Estimated by a model fitted to DFT

With ML-predicted r2SCAN+rVV10, we obtain for Pm-3m ScPt3(100) on Pnma YCuS2(100) (remark: this method failed a lab check: work of separation) a work per unit area to separate the interface into two free surfaces of 1.7 J/m2.

Calculations on cubic PdGa(100) on top of cubic Li(110) with ML-predicted r2SCAN+rVV10 yield a work per unit area to separate the interface into two free surfaces of 1.97 J/m2.